# Predictions of a model fitted to DFT

Calculations on intermetallic SrBaMgIn (F-43m) with ML-r2SCAN yield a compression modulus of 23.3 GPa.